Estimated by a model fitted to DFT

Nb2C(01−11) (anti-CdI2 structure)/Pt(111) interface by surrogate r2SCAN+rVV10 (remark: this method has passed no lab check, and failed one on pairs that react) → work of separation W_sep 4.58 J/m2
Fm-3m Al(111) on Fd-3m Co3O4(111) by surrogate r2SCAN+rVV10 (remark: this method failed a lab check: work of separation) → work of separation W_sep 3.79 J/m2
Pmn21 WTe2(001) on P213 PtAl(110) by surrogate r2SCAN+rVV10 → work of separation W_sep 0.93 J/m2
I4/mcm SrS2(112) on P-43n Ag3PO4(110) by surrogate r2SCAN+rVV10 → work of separation W_sep 1.43 J/m2
monoclinic Nb6C5(021)/hexagonal Re(10-10) interface by surrogate r2SCAN+rVV10 → work of separation W_sep 5.07 J/m2
Ba(110) on B-ended MgB2(10−14) (aluminium diboride structure) by surrogate r2SCAN+rVV10 (remark: this method has passed no lab check, and failed one on pairs that react) → work of separation W_sep 1.59 J/m2
Pm-3m TmAu(100) on Fm-3m AgCl(100) by surrogate r2SCAN+rVV10 (remark: this method failed a lab check: work of separation) → work of separation W_sep 2.29 J/m2
R-3m Y2C(0001) on Fm-3m Co2MnSi(110) by surrogate r2SCAN+rVV10 → work of separation W_sep 3.15 J/m2
cubic VRh3(100)/orthorhombic FeSe2(101) interface by surrogate r2SCAN+rVV10 (remark: this method failed a lab check: work of separation) → work of separation W_sep 2.76 J/m2
cubic ZrB12(110)/cubic Co(110) interface by surrogate r2SCAN+rVV10 → work of separation W_sep 5.15 J/m2
P-3m1 ZrTe2(0001) on Cmcm Fe3Al2Si4(010) by surrogate r2SCAN+rVV10 → work of separation W_sep 1.05 J/m2
Fm-3m ThSe(100) on P21/m Pt6Si5(001) by surrogate r2SCAN+rVV10 → work of separation W_sep 2.74 J/m2
Fm-3m Tl2PtCl6(110) on Pm-3m BaSnO3(110) by surrogate r2SCAN+rVV10 → work of separation W_sep 0.43 J/m2
orthorhombic BaAg2(011)/cubic SmRh(100) interface by surrogate r2SCAN+rVV10 → work of separation W_sep 2.06 J/m2
cubic GeTe(100)/cubic CsPbBr3(100) interface by surrogate r2SCAN+rVV10 → work of separation W_sep 0.41 J/m2
Pm-3m ScPd3(100) on P4/nmm ThOS(001) by surrogate r2SCAN+rVV10 (remark: this method failed a lab check: work of separation) → work of separation W_sep 1.8 J/m2